Learned estimates of DFT results for materials that may not exist

According to ML-RPBE, the (110) surface of Li$_3$Zn$_4$AgCd$_4$Sn$_4$ (space group P$\bar{4}$3m, No. 215) has a ΔE_H (RPBE) of 0.14 eV.